Predictions of a model fitted to DFT for materials that may not exist

Calculations on Fe3PtO4 (Pca21) with ML-r²SCAN yield a birefringence of 0.52.